Surrogate-model predictions

tetragonal Ti$_{4}$O$_{5}$(001)/orthorhombic LaRh(010) interface by estimated r²SCAN+rVV10 -> work of separation 1.4 J/m²
C2/m Nb2Se(001) on I-42d CuInSe2(110) by estimated r²SCAN+rVV10 (remark: this method failed a lab check: work of separation) -> work of separation 0.7 J/m²
bcc K(110)/bcc Na(110) interface by estimated r²SCAN+rVV10 -> work of separation 0.4 J/m²
tetragonal Zr$_{3}$GeO$_{8}$(001)/tetragonal Ba$_{2}$HfS$_{4}$(001) interface by estimated r²SCAN+rVV10 -> work of separation 0.8 J/m²
cubic ScPt(111)/hcp Os(10$\bar{1}$0) interface by estimated r²SCAN+rVV10 -> work of separation 4 J/m²
LaScO$_{3}$(001)–Co(0001) interface by estimated r²SCAN+rVV10 (remark: this method failed a lab check: a work of adhesion's change between two substrates) -> work of separation 1.5 J/m²
Pnma Co2Si(101) on Cmcm TaB(111) by estimated r²SCAN+rVV10 -> work of separation 5.5 J/m²
hexagonal Co(0001)/cubic BP(111)B interface by estimated r²SCAN+rVV10 (remark: this method failed a lab check: work of separation) -> work of separation 2.8 J/m²
antifluorite Ir$_{2}$P(100)/cubic K$_{2}$Pt(110) interface by estimated r²SCAN+rVV10 (remark: this method failed a lab check: work of separation) -> work of separation 1.7 J/m²
wurtzite-derived Zn$_{2}$PN$_{3}$(100)/orthorhombic AlGaN$_{2}$(100) [wurtzite (11-20)] interface by estimated r²SCAN+rVV10 -> work of separation 4.1 J/m²
rhombohedral B$_{6}$As(0001)/rhombohedral B$_{6}$P(0001) interface by estimated r²SCAN+rVV10 -> work of separation 6.4 J/m²
L12 NbRh$_{3}$(110)/tetragonal Cu$_{2}$S(100) interface by estimated r²SCAN+rVV10 (remark: this method failed a lab check: work of separation) -> work of separation 2.5 J/m²
hexagonal WC(10$\bar{1}$0)/PbFCl-type BaHCl(001) interface by estimated r²SCAN+rVV10 (remark: this method failed a lab check: work of separation) -> work of separation 0.6 J/m²
fcc Al(110)/tetragonal CoPt(001) interface by estimated r²SCAN+rVV10 -> work of separation 5 J/m²
hexagonal SrPd$_{5}$(10$\bar{1}$0)/A15 Nb$_{3}$Au(110) interface by estimated r²SCAN+rVV10 -> work of separation 4.8 J/m²
antifluorite Ir$_{2}$P(110)/rhombohedral BaTiO$_{3}$(11$\bar{2}$0) interface by estimated r²SCAN+rVV10 (remark: this method failed a lab check: work of separation) -> work of separation 1.4 J/m²
tetragonal MoO$_{2}$(001)/cubic Cu$_{3}$Au(100) interface by estimated r²SCAN+rVV10 -> work of separation 1.8 J/m²
Fd-3m LaRu2(111) on I4/mcm Mo5Si3(110) by estimated r²SCAN+rVV10 -> work of separation 3.5 J/m²
C40 TaGe$_{2}$(0001)/trigonal ZrSe$_{2}$(0001) interface by estimated r²SCAN+rVV10 (remark: this method failed a lab check: work of separation) -> work of separation 0.8 J/m²
Pnma CoB(210) on Pm-3m HfIr3(100) by estimated r²SCAN+rVV10 -> work of separation 5.5 J/m²
D03 Fe$_{3}$Al(100)/hexagonal Mg(10$\bar{1}$1) interface by estimated r²SCAN+rVV10 -> work of separation 2.5 J/m²
P4/mmm CoPt(101) on Cmcm CaTi2O4(010) by estimated r²SCAN+rVV10 -> work of separation 2.3 J/m²
cubic Pd$_{13}$Te$_{3}$(111)/bcc Nb(111) interface by estimated r²SCAN+rVV10 -> work of separation 5 J/m²
pyrite-type PdAs$_{2}$(100)/fcc Pt(100) interface by estimated r²SCAN+rVV10 -> work of separation 3.2 J/m²